Estimates, from a fitted model

For each compound: ML-estimated maximum zone-centre phonon frequency [meV]; ML-estimated Debye temperature Θ_D [K]; ML-estimated volume per atom [Å³]; ML-estimated point of fusion [K]; ML-estimated bulk modulus B [GPa]
ordered Ta$_{0.5}$Nb$_{0.5}$Te$_{2}$: 31.1 175 26 1538 44.5
EuAgSe2: 20.4 187 24 1400 56
Ho4 O18 Rb6 Se3: 102 350 15.8 1512 77
Sn$_{3.808}$Ge$_{0.2}$P$_{2.92}$: 34.1 266 23 818 47.9
Hf1 S1 Te1: 37.6 193 26 1693 35.5
As6 Si2 Sr5 (Pbam, No. 55): 49.8 269 28 1573 48.0
K2 N2 Pt1: 129 236 20 954 38.2
Ga1 Na1 Se2: 32.5 207 24 1042 30.9
LiBr$_{0.32}$Cl$_{0.68}$ (Fm-3m, No. 225): 28.0 340 18.5 830 32.0
Br2 Cu1 H4 O4 Zn2: 337 276 12.9 758 38.0
Br1 Ga5 Zr6 (Immm, No. 71): 34.8 340 19.5 1913 109
Hg3C2Br2N4: 227 137 19.9 538 26.0
Ge5 Hg6 S16: 53.9 187 24 903 27.9
RbCl$_{0.7}$Br$_{0.3}$: 16.0 158 37 940 16.2
NH4IBa4: 139 180 25 1112 25.4
Cs2 Si1 Te3: 50.4 107 44 894 11.6
B2 Rb1: 161 376 18.9 1438 47.0
Li5 N1 S1: 76.4 653 11.8 1179 48.6
RbTaSi3O9: 145 456 14.6 1717 78
platinum monobromide (PtBr): 30.5 128 23 778 29.7
Co2 Ge2 Li1: 50.0 404 13.4 1234 107
tetragonal Rb2PtCl4 (P4/mmm, #123): 40.5 148 32 774 13.4
Ge1 Ni1 O3: 92.2 607 9.8 1886 203
Al5 Cr3 Cu3 O15: 96.5 647 9.5 1889 183
F$_{2}$: 137 157 15.2 78.0 4.01
NiSc2S4: 47.5 371 18.9 1668 77
As2 Ba1 Cu6 S10: 49.8 304 20 1011 62
Cs2SiCl6: 60.2 136 30 708 10.6
Al1 Mg1 N1 O1: 97.0 778 11.1 2295 151
Cs4Fe2PdCl14: 43.2 146 29 671 14.2
As1.89Cd3P0.11: 32.1 188 25 1015 57
Na2Te5: 21.9 145 33 655 16.8